Approximate values: calculated results with some random noise added.

In the approximate HSE06 with spin–orbit coupling description of the Hg<sub>x</sub>Cd<sub>1−x</sub>Te (x = 0.0625)/Cd<sub>x</sub>Mg<sub>1−x</sub>Te (x = 0.5) heterojunction (substrate: CdTe(001)), the hole barrier from the first layer into the second is about 0.42 eV.
Q: What is the approximate r2SCAN+rVV10 with HSE06 band edges conduction offset (film less substrate) for a film of orthorhombic antiperovskite Ba<sub>3</sub>GeO(010) on cubic BN(110)? A: -1.6 eV.
Within approximate r2SCAN+rVV10 with HSE06 band edges, the conduction offset (film less substrate) for R-3c InF3(10-14) on P21/m HfSe3(10-1) comes to about 0.2 eV.
For reference, the approximate HSE06 binding energy (positive if they attract) (between neutral defects) for B on Ga's site next to B on Ga's site in wurtzite GaN (P63mc) is about -0.73 eV.
Approximate r²SCAN predicts the top of the highest hop in which the guest moves for the Ti–vacancy pair moving on the Rh sublattice in fcc Rh to be 1.35 eV.
Applied to the vacancy–O complex (Va<sub>C</sub>–O<sub>C</sub>) in 4H-SiC, approximate HSE06 gives the binding energy (positive if they attract) (between neutral defects) as about 3.2 eV.
Checked the approximate r²SCAN metastable transition level above valence band (-2/-3) for the Li–B complex (Li<sub>Be</sub>–B<sub>Be</sub>) in bromellite (BeO) and got 8.80 eV.
The approximate HSE06 functional places the transition level above valence band (+3/+2) for the F–Cl complex (F<sub>O</sub>–Cl<sub>O</sub>) in alpha-Al<sub>2</sub>O<sub>3</sub> (R-3c, rhombohedral) (remark: a lower state of Cl_O–F_O(+3) may be missing) at about 0.6 eV.
The approximate r2SCAN (VASP, relaxed) segregation energy from the bulk for the Si/amorphous Ti<sub>0.50</sub>Si<sub>0.50</sub> interface (sample 3) with C in place of Si at site 3 of layer 1 (neighboring atoms: 4 Ti and 3 Si) is -0.19 eV.
For the In<sub>0.25</sub>Ga<sub>0.75</sub>As/GaAs(001) heterojunction with an interfacial P_As defect (1.56×10¹⁴ per cm²), approximate r²SCAN gives the segregation energy (from the interior of GaAs) as about 0.0 eV.
